Q: What does ML-r2SCAN give for MgCuPtO4 [Cc]?
A: The shear modulus is 60 GPa.

Task: estimate the ML-r2SCAN0 result for K3ScB2Te6 [No. 58].
Answer: electronic permittivity 5.1

Q: What does ML-r2SCAN, without spin-orbit coupling give for Ba9Ta2Nb4Tl3N19 [P-1]?
A: The mean electron effective mass is 1.2 m_e.

Q: What does ML-r2SCAN give for Y2As3S [Cmcm]?
A: The shear modulus is 48 GPa.

Task: estimate the ML-r2SCAN+rVV10 result for CoTa6B2 [No. 189].
Answer: formation energy -0.4 eV/atom

Task: estimate the ML-r2SCAN+rVV10 with HSE06 band edges result for F-43m ScPtSb(110) on Fm-3m BaS(100).
Answer: valence offset (film less substrate) 2.7 eV

Q: What does ML-r2SCAN+rVV10 give for orthorhombic hafnium disilicide (010) with a B2 TiTc(100) overlayer, lattice match 3 (remark: this method failed a lab check)?
A: The work of separation is 5.5 J/m².

Task: estimate the ML-r2SCAN result for NdPS [No. 62].
Answer: shear modulus 49 GPa

Task: estimate the ML-r2SCAN+rVV10 with HSE06 band edges result for the hexagonal molybdenum ditelluride (0001)/orthorhombic Sr3GeO(010) heterointerface.
Answer: valence offset (film less substrate) -1.0 eV

Q: What does ML-r2SCAN+rVV10 give for indium monoselenide (0001) [P-6m2] with a D0a TaNi3(010) overlayer (remark: this method failed a lab check)?
A: The work of separation is 1.5 J/m².

Task: estimate the ML-HSE06 result for a sulfur-on-zinc antisite in Zn2MgS3 [No. 9] (remark: further charges may be stable).
Answer: transition level above valence band (0/-1) 2.0 eV

Q: What does ML-r2SCAN give for a (010)-oriented NbTaGe surface [No. 62]?
A: The work function is 4.4 eV.